Estimates, from a fitted model

Columns: ML-estimated bulk modulus B [GPa]; ML-estimated Debye temperature [K]; ML-estimated modulus of rigidity [GPa]
ZrSrSe3 is 61, 240, 29.0
RuN2 is 339, 710, 210
FeSr4B3O10 is 95, 420, 41.1
MgW2O4 is 182, 400, 64
Nb3Ge0.072Sn0.828 is 163, 240, 43.1
Rh7C3 is 249, 380, 86
K1.6Na0.4MgC2O6 is 55, 450, 29.9
tetragonal AsNO [I-42d] is 41.3, 350, 28.5
chalcopyrite SnCdSb2 is 47.8, 200, 18.5
NbInO8Si2 is 164, 570, 73
In2Li3B5 is 82, 500, 54
MnMgSi2O6 is 117, 630, 71
GaSc3 is 70, 350, 38.3
NiN is 200, 520, 92
Ca0.39Mg0.987Fe0.01Mn0.002C2.611O6 is 74, 520, 33.9
TiTe3 is 40.8, 190, 19.3